YAgTeF3 [R3m] | ML-r²SCAN | B_0 65 GPa